Output of a DFT surrogate for known or invented materials (not simulated directly)

Calculations on La5Hf6Ti6N20 (I4/mmm) with ML-r²SCAN yield a ΔE<sub>f</sub> of -1.82 eV per atom.